Properties predicted by machine learning for real and hypothetical materials.

- orthorhombic HgSiSe3(100) surface (Pnma), from the bulk band edges: ML-DFT-HSE06 VBM depth below vacuum 6.12 eV
- orthorhombic Ag2ZrCs2Po4 (C222): ML-r²SCAN, quasi-harmonic to first order direction-averaged linear expansion coefficient αL(300 K) computed with the r2SCAN functional 22.2 ppm/°C
- Yb on top of ZnSe(110): ML-DFT-r2SCAN interfacial energy γ -4.27 J/m²
- monoclinic SnAg2Ni5Y4O14 (P2/m): ML-r²SCAN, quasi-harmonic to first order direction-averaged linear expansion coefficient αL(300 K) computed with the r2SCAN functional 7.9 ppm/°C